Output of a DFT surrogate for possibly hypothetical materials:

[ML-r2SCAN+rVV10] ScAsSe2O2 (space group No. 2), evaluated at temperature T = 300 K: frequency below which heat is carried (50%) = 45.1 cm-1